Surrogate-model predictions for known or invented materials (not first-principles results):

According to ML-r2SCAN, HfV2Co (space group R3m) has a modulus of rigidity (G) of 66 GPa.
According to ML-r2SCAN+rVV10 on a learned potential's paths, O vacancy (V_O) diffusion in monoclinic Ge3O4 (space group P21/c, #14) (ion charge: -2, path: the easiest) has a migration energy barrier of 0.8 eV.
According to ML-r2SCAN, amorphous aluminum silicon oxynitride (Si/(Al+Si) = 0.17, N/(N+O) = 0.09) (remark: a learned potential made the glass) has a formation energy per atom of -2.9 eV per atom.
According to ML-r2SCAN, quasi-harmonic to first order, Th3SiGe2 (space group Fm-3m) has a r²SCAN orientation-averaged coefficient of linear thermal expansion at 300 K of 8 10⁻⁶/K.
According to ML-r2SCAN+rVV10, Cmcm CsCuO(110) on Cmcm Zr3AlN(001) (remark: this method failed a lab check) has a work of interfacial separation of 0.7 J m⁻².
At the ML-r2SCAN+rVV10 level, K2TcCl2Br4 (space group C2/m) shows a CBM effective mass of 4 m₀.
According to ML-r2SCAN and r2SCAN+rVV10, orthorhombic lead chloroiodide (PbICl) (space group P2221, #17) has a clamped-ion dielectric permittivity ε(∞) of 5.8.
According to ML-r2SCAN with HSE06 band edges, a N dopant on an O site in NASICON-type O12P3RbSn2 (remark: further charges may be stable) has an ε(1-/0) − E_v of 3.1 eV.
At the ML-r2SCAN level, tetragonal cadmium hydride CdH2 (space group I-42d, #122) shows a K_0 of 24 GPa.
At the ML-HSE06 level, N on O's site in Na2HgO2 (space group I4/mmm) (remark: further charges may be stable) shows an ε(1-/0) − E_v of 2.5 eV.
According to ML-HSE06, monoclinic francium cerium bromide Fr3CeBr6 (space group C2, #5) has a predicted energy gap of 4.4 eV.
At the ML-HSE06 level, orthorhombic As7GeO48PaSn7V8 (space group Cmm2, #35) shows a predicted energy gap of 2.5 eV.
At the ML-HSE06 level, a Ge self-interstitial in orthorhombic CdGeO2 (space group Pna21, #33) (remark: further charges may be stable) shows an ε(0/1+) − E_v of 1.3 eV.
According to ML-r2SCAN with HSE06 band edges, a Mg dopant on a Ho site in rhombohedral holmium sesquioxide (Ho2O3) (space group R-3c, #167) (remark: further charges may be stable; 4f levels left out) has an ε(1-/0) − E_v of 1.0 eV.
According to ML-r2SCAN, orthorhombic cesium zinc molybdenum nitride CsZn3MoN7 (space group Pmc21, #26) (remark: without LO-TO splitting) has a highest phonon wavenumber at q = 0 (without LO–TO splitting) of 1427 cm⁻¹.
At the ML-r2SCAN level, amorphous zinc aluminum zirconium oxynitride (Al/(Zn+Al+Zr) = 0.34, Zr/(Zn+Al+Zr) = 0.24, N/(N+O) = 0.47) (remark: a learned potential made the glass) shows a static k value of 16.
According to ML-r2SCAN, the (001) face of triclinic AgF8LaSe2 (space group P-1, #2) (from the bulk band edges) has an IP of 6.3 eV.
According to ML-r2SCAN+rVV10, bilayer MnBr (remark: this method failed a lab check) has an interlayer separation energy of 0.23 J m⁻².
At the ML-HSE06 level, the (010) face of triclinic La2O7W (space group P1, #1) (from the bulk band edges) shows an IP of 7.1 eV.
According to ML-r2SCAN, orthorhombic cesium strontium technetium nitride CsSr2TcN4 (space group Pmn21, #31) has a CBM effective mass of 1.9 m₀.
According to ML-r2SCAN, amorphous Si0.6Nb0.4O2.2 (remark: a learned potential made the glass) has a static k value of 8.
According to ML-r2SCAN, trigonal Co3IrPt7SnSr3 (space group P-3m1, #164) has a modulus of rigidity (G) of 49 GPa.
According to ML-r2SCAN, quasi-harmonic to first order, monoclinic CaGeO5Ti (space group C2/c, #15) has a r²SCAN orientation-averaged coefficient of linear thermal expansion at 300 K of 8 10⁻⁶/K.
According to ML-r2SCAN, the (1-20) face of triclinic calcium pyrovanadate (Ca2V2O7) (space group P-1, #2) has an IP of 7.1 eV.
According to ML-r2SCAN+rVV10 with HSE06 band edges, Ru(0001) on YAlO3(100) (orthorhombic perovskite structure) has a Schottky barrier to the conduction band of 3.4 eV.
According to ML-r2SCAN, Mo2Rh9Pd (space group P4/mmm) has a ΔH_f of -0.1 eV per atom.
At the ML-HSE06 with spin–orbit coupling level, the Al0.25In0.75As/Al0.875Ga0.125As0.75P0.25 interface on GaAs(001) (remark: this method failed a lab check) shows a conduction-band offset (Al0.875Ga0.125As0.75P0.25 minus In0.75Al0.25As) of 0.3 eV.
According to an ML model of a dielectric-dependent hybrid with spin–orbit coupling, β-Al0.75In0.25GaO3/β-Al1.5In0.5O3 on β-Ga2O3(−201) (remark: this method failed a lab check) has a valence-band offset (β-Al0.75In0.25GaO3 minus β-Al1.5In0.5O3) of 0.1 eV.
At the ML-r2SCAN+rVV10 level, osmium(0001) in contact with Sr-terminated strontium stannate (010) (remark: this method failed a lab check) shows a work of separation (WoS) of 0.9 J m⁻².
According to ML-r2SCAN+rVV10, a Bi2In4S9(001) [P21/m]/LaAsTe(001) [Pnma] stack (remark: this method failed a lab check) has a work of interfacial separation of 0.9 J m⁻².
According to ML-r2SCAN, trigonal Cu-Fe-Rh-Ca compound Cu2Fe2RhCa (space group P-3m1, #164) has a modulus of rigidity (G) of 47 GPa.
According to ML-r2SCAN, the (113) surface of ZrMo3 (space group P4/mmm) has a surface energy of 2.7 J m⁻².